Machine-learning estimates, not calculations

- Fm-3m LaMg3(111) on Pnnm OsP2(001): estimated r2SCAN+rVV10 (remark: this method failed a lab check: work of separation) work of separation (WoS) 3.4 J m-2
- tin (110)/NbAu$_2$ (11$\bar{2}$0) stack: estimated r2SCAN+rVV10 work of separation (WoS) 2.3 J m-2
- film of ruthenium aluminide (110) on Al-terminated 312 MAX-structured titanium aluminum carbide 312 (0001): estimated r2SCAN+rVV10 (remark: this method has passed no lab check, and failed one on pairs that react) interfacial cleavage energy 4.1 J m-2
- P-3m1 Zr5Te6(11-20) on P-62m Pt2Ge(10-10): estimated r2SCAN+rVV10 work of separation (WoS) 2.6 J m-2
- FeAl$_3$Si$_2$ (001)/copper tungsten sulfide (001) stack: estimated r2SCAN+rVV10 (remark: this method failed a lab check: work of separation) work of separation (WoS) 0.7 J m-2
- Ru$_5$Si$_3$ (010)/strontium oxide (100) stack: estimated r2SCAN+rVV10 (remark: this method failed a lab check: work of separation) work of separation (WoS) 1.2 J m-2
- copper (110)/thulium oxyiodide (001) stack: estimated r2SCAN+rVV10 (remark: this method failed a lab check: work of separation) work of separation (WoS) 0.6 J m-2
- Pm-3n Nb3Te(110) on P-62m Pt2Ge(10-10): estimated r2SCAN+rVV10 work of separation (WoS) 5.3 J m-2
- Pm-3m ScPt(110) on Fm-3m ThP(100): estimated r2SCAN+rVV10 work of separation (WoS) 1.7 J m-2
- beryllium (0001)/barium hexafluorogermanate (10$\bar{1}$0) stack: estimated r2SCAN+rVV10 (remark: this method failed a lab check: work of separation) work of separation (WoS) 0.4 J m-2
- Fm-3m Ir2P(100) on P63/mmc GaSe(0001): estimated r2SCAN+rVV10 (remark: this method failed a lab check: work of separation) work of separation (WoS) 1.2 J m-2
- lutetium (0001)/AgScSe$_2$ (10$\bar{1}$2) stack: estimated r2SCAN+rVV10 (remark: this method failed a lab check: work of separation) work of separation (WoS) 2.3 J m-2
- calcium sulfate (100)/t-HfO$_2$ (101) stack: estimated r2SCAN+rVV10 work of separation (WoS) 1.1 J m-2
- tetragonal molybdenum dioxide (100)/aluminum (111) stack: estimated r2SCAN+rVV10 work of separation (WoS) 2.4 J m-2
- C2/m Ni3Sn4(001) on Fd-3m ZrW2(100): estimated r2SCAN+rVV10 work of separation (WoS) 3.5 J m-2
- P4/mbm Nb3Si2(100) on Im-3m Ra(110): estimated r2SCAN+rVV10 work of separation (WoS) 1.4 J m-2
- Pm-3n W(111) on R-3m PtCoO2(0001): estimated r2SCAN+rVV10 work of separation (WoS) 7.1 J m-2
- ScNi$_2$ (110)/arsenic triselenide (010) stack: estimated r2SCAN+rVV10 (remark: this method failed a lab check: work of separation) work of separation (WoS) 2.5 J m-2
- P4/nmm AgLaOS(001) on F-43m ScPdSb(100): estimated r2SCAN+rVV10 work of separation (WoS) 1.6 J m-2
- molybdenum disilicide (110)/aluminum arsenide (111)A stack: estimated r2SCAN+rVV10 (remark: this method failed a lab check: work of separation) work of separation (WoS) 1.6 J m-2
- film of beryllium (0001) on fluorite-structured barium fluoride (111): estimated r2SCAN+rVV10 (remark: this method failed a lab check: a work of adhesion's change between two substrates) interfacial cleavage energy 0.6 J m-2
- molybdenum (100)/RbSmS$_2$ (0001) stack: estimated r2SCAN+rVV10 (remark: this method failed a lab check: work of separation) work of separation (WoS) 0.3 J m-2
- film of titanium (0001) on MoSi-terminated A15-structured trimolybdenum silicide (001): estimated r2SCAN+rVV10 (remark: this method has passed no lab check, and failed one on pairs that react) interfacial cleavage energy 4.7 J m-2
- P63mc MgTe(10-10) on Pbcm PbO(100): estimated r2SCAN+rVV10 work of separation (WoS) 0.3 J m-2
- indium germanate (010)/strontium chloride (111) stack: estimated r2SCAN+rVV10 work of separation (WoS) 0.8 J m-2
- Sr(111) on SiO2(001) (α-cristobalite structure): estimated r2SCAN+rVV10 (remark: this method failed a lab check: a work of adhesion's change between two substrates) interfacial cleavage energy 2.6 J m-2
- P63/mmc TaS2(0001) on P3121 GeO2(10-10): estimated r2SCAN+rVV10 (remark: this method failed a lab check: work of separation) work of separation (WoS) 0.6 J m-2
- Cmcm Y3Ge4(001) on Pmc21 InGaN2(100) [wurtzite (11-20)]: estimated r2SCAN+rVV10 (remark: this method failed a lab check: work of separation) work of separation (WoS) 2.1 J m-2
- sodium sulfide (110)/ruthenium monosilicide (110) stack: estimated r2SCAN+rVV10 work of separation (WoS) 1.2 J m-2
- tantalum diantimonide (001)/scandium antimonide (100) stack: estimated r2SCAN+rVV10 work of separation (WoS) 1.6 J m-2
- P63/mmc Pm(0001) on R-3m AgScO2(0001): estimated r2SCAN+rVV10 (remark: this method failed a lab check: work of separation) work of separation (WoS) 3.2 J m-2
- lead zirconate (001)/neodymium oxybromide (001) stack: estimated r2SCAN+rVV10 work of separation (WoS) 0.5 J m-2